ML-r²SCAN predicts that Al₁₆Pd₇Hf₆ in Fm3̄m has a c_v at 298 K of 0.288 J/(g K). ML-r²SCAN gives Al₂Ba₃P₄ in C2/c a c_v at 298 K of 0.352 J/(g K). ML-r²SCAN+rVV10 predicts that GaSb₄AsSe₇S₃ in P1̄ has a c_v at 298 K of 0.295 J/(g K). ML-r²SCAN predicts that ScBO₃ in Cmcm has a c_v at 298 K of 0.725 J/(g K). ML-r²SCAN gives YRbSiO₄ in P2₁ a c_v at 298 K of 0.481 J/(g K). ML-r²SCAN+rVV10 predicts that SnHgCu₂O₂S₂ in C2 has a c_v at 298 K of 0.320 J/(g K). ML-r²SCAN gives Al₄Sc₂Si₆O₂₁ in Fd3̄m a c_v at 298 K of 0.716 J/(g K). ML-r²SCAN+rVV10 gives Cd₂GeI₆ in R3̄m a c_v at 298 K of 0.209 J/(g K).